| formula | symmetry | theory | valence spin splitting coefficient α [eV Å] |
|---|---|---|---|
| Ca<sub>3</sub>P<sub>2</sub>S<sub>8</sub> | P2<sub>1</sub>/m, monoclinic | ML-r2SCAN + spin-orbit coupling | 0.0000 |
| RaCa<sub>6</sub>O(PO<sub>4</sub>)<sub>4</sub> | R-3m, rhombohedral | ML-r2SCAN + spin-orbit coupling | 0.0000 |
| Na<sub>2</sub>Tl<sub>2</sub>Te<sub>5</sub>S<sub>12</sub> | Cm, monoclinic | ML-r2SCAN + spin-orbit coupling | 0.1581 |
| C<sub>12</sub>H<sub>12</sub>Cl<sub>2</sub>SrN<sub>2</sub> | C2/c, monoclinic | ML-r2SCAN + spin-orbit coupling | 0.0000 |
| HoZr2F11 | Ibam | ML-r2SCAN + spin-orbit coupling | 0.0000 |
| C12H18Cl6O | P-1 | ML-r2SCAN + spin-orbit coupling | 0.0000 |
| B<sub>2</sub>S<sub>2</sub>ICl | Cm, monoclinic | ML-r2SCAN + spin-orbit coupling | 0.1725 |
| Sr2(CN2)Br2 | C2/m | ML-r2SCAN + spin-orbit coupling | 0.0000 |